Surrogate-model predictions

α-quartz SiO2, interstitial lithium beside a Cu_i interstitial by ML-predicted HSE06 → energy lowering upon pairing, Cu_i(-1) + Li_i(-1) → Cu_i–Li_i(-2) -0.05 eV